Machine-learning estimates, not calculations

polar orthorhombic HfO2, Re-on-Hf substitution paired with the In_Hf substitutional defect at nearest-neighbour distance / estimated HSE06 / binding energy of the 0 complex 0.23 eV
theta-Al2O3, nearest-neighbour configuration of the V_Al defect and one Al atom in place of a host O atom / estimated HSE06 / binding energy of the neutral pair 10.95 eV